Estimates, from a fitted model

compound | ML-estimated band gap [eV]
Yb0.4Cr0.6CeS3 | 1.04
Ti0.82Co0.18S2 | 0.49
Ti3Rb2Nd2O10 | 3.39
Ti2KCl7 | 2.52
Ca3SiSe | 1.05
CuGa2Si2O7F2 | 3.75
AlP0.914Sb0.086 | 2.07
LiGa0.57In0.43Te2 | 1.83
HfCs0.2Tl1.8S3 | 1.52
RhPS | 1.38
Fe1.94Cu0.06O3 | 2.20
CaB5O7F3 | 8.41
Nb2KB3S10 | 2.06
Mo0.9W0.1S0.28Se1.72 | 1.63
Cu3H14C11I9N8 | 1.96
Ir0.67O0.04Se1.96 | 0.63
Rb9K4SbSe6O27 | 4.64
CdSe0.98Te0.02 | 1.70
WNbCsS6 | 1.70
K1.94Rb0.06Zn3Te4 [C2/c] | 2.48
ZnRbAs3S9 | 2.46
GaN0.75As0.25 | 1.62
K2CrSb2B3S12 | 1.86
CuTePO | 1.08
Zr2AgS4 | 1.37
Ga0.3Al0.7V4O8 | 0.56
SnMoS4 | 1.27
Bi2Ag0.084Cu0.336Se3 | 0.64
Sr1.79La0.21FeSbO6 | 2.30
Zn1.05Fe1.95O4 | 1.90
In1.8Zn0.2O3 | 3.54
AsCa2O9Sb3 | 3.44